Neural-network predictions for known or invented materials.

Task: estimate the ML-r2SCAN with HSE06 band edges result for interstitial Rh in ZnRh2Se4 in Fd-3m (in the growth that favours it most) (remark: further charges may be stable).
Answer: formation energy for EF in the middle of the band gap 2.19 eV